Estimated by a model fitted to DFT

Within ML-HSE, Be on C's site next to Be on C's site in C (space group Fd-3m) is found to have an association energy (Be$_{\mathrm{C}}^{-}$ + Be$_{\mathrm{C}}^{-}$ ⇌ (Be$_{\mathrm{C}}$–Be$_{\mathrm{C}}$)$^{2-}$, > 0 is attractive) of 1.24 eV.
Within estimated HSE, F on O's site next to interstitial Zn in wurtzite ZnO (space group P63mc) is found to have an association energy (E$_{F}$ at the CBM, > 0 is attractive) of -0.36 eV.
Within estimated HSE, the Mn–Pd complex (Mn$_{\mathrm{i}}$–Pd$_{\mathrm{Ge}}$) in diamond-cubic Ge (space group Fd$\bar{3}$m) is found to have an association energy (Pd$_{\mathrm{Ge}}^{-}$ + Mn$_{\mathrm{i}}^{0}$ ⇌ (Pd$_{\mathrm{Ge}}$–Mn$_{\mathrm{i}}$)$^{-}$, > 0 is attractive) of 1.32 eV.
Within ML-HSE, the O–vacancy complex (O$_{\mathrm{i}}$–V$_{\mathrm{Hf}}$) in ferroelectric orthorhombic HfO$_{2}$ is found to have an association energy (neutral pair from neutral constituents, > 0 is attractive) of 2.22 eV.
Within surrogate HSE, vanadium (V, which isn't a vacancy) on Si's site next to interstitial F in diamond cubic Si (space group Fd-3m) is found to have an association energy (vanadium$_{\mathrm{Si}}^{0}$ + F$_{\mathrm{i}}^{-}$ ⇌ (vanadium$_{\mathrm{Si}}$–F$_{\mathrm{i}}$)$^{-}$, > 0 is attractive) of 0.82 eV.
The Li–Y complex (Li$_{\mathrm{i}}$–Y$_{\mathrm{Ga}}$) in beta-Ga$_{2}$O$_{3}$ was studied in ML-HSE, where its association energy (neutral pair from neutral constituents, > 0 is attractive) equals 0.07 eV.
Within estimated HSE, Al on La's site next to C on O's site in hexagonal La2O3 (space group P-3m1) is found to have an association energy (Al$_{\mathrm{La}}^{0}$ + C$_{\mathrm{O}}^{6+}$ ⇌ (Al$_{\mathrm{La}}$–C$_{\mathrm{O}}$)$^{6+}$, > 0 is attractive) of 1.64 eV.
Within ML-predicted HSE, the Li–B complex (Li$_{\mathrm{i}}$–B$_{\mathrm{Ti}}$) in anatase TiO$_{2}$ (space group I4$_{1}$/amd) is found to have an association energy (B$_{\mathrm{Ti}}^{0}$ + Li$_{\mathrm{i}}^{+}$ ⇌ (B$_{\mathrm{Ti}}$–Li$_{\mathrm{i}}$)$^{+}$, > 0 is attractive) of 0.61 eV.
Within ML-predicted HSE, the Be–Nb complex (Be$_{\mathrm{i}}$–Nb$_{\mathrm{Ga}}$) in α-GaN is found to have an association energy (Nb$_{\mathrm{Ga}}^{+}$ + Be$_{\mathrm{i}}^{2+}$ ⇌ (Nb$_{\mathrm{Ga}}$–Be$_{\mathrm{i}}$)$^{3+}$, > 0 is attractive) of -0.73 eV.
The Sr–Ag complex (Sr$_{\mathrm{Hf}}$–Ag$_{\mathrm{Zr}}$) in HfZrO$_{4}$ (space group Pc) (alloy with ordered site occupancy) was studied in ML-HSE, where its association energy (Ag$_{\mathrm{Zr}}^{0}$ + Sr$_{\mathrm{Hf}}^{0}$ ⇌ (Ag$_{\mathrm{Zr}}$–Sr$_{\mathrm{Hf}}$)$^{0}$, > 0 is attractive) equals 1.06 eV.
The Si–Na complex (Si$_{\mathrm{O}}$–Na$_{\mathrm{Al}}$) in θ-Al$_{2}$O$_{3}$ (space group C2/m) was studied in ML-HSE, where its association energy (Na$_{\mathrm{Al}}^{2-}$ + Si$_{\mathrm{O}}^{2-}$ ⇌ (Na$_{\mathrm{Al}}$–Si$_{\mathrm{O}}$)$^{4-}$, > 0 is attractive) equals -1.34 eV.
B on Ge's site next to interstitial Ni in zinc-blende SiGe (space group F-43m) (an ordered alloy) was studied in estimated HSE, where its association energy (B$_{\mathrm{Ge}}^{-}$ + Ni$_{\mathrm{i}}^{+}$ + h⁺ ⇌ (B$_{\mathrm{Ge}}$–Ni$_{\mathrm{i}}$)$^{+}$, > 0 is attractive) equals 0.51 eV.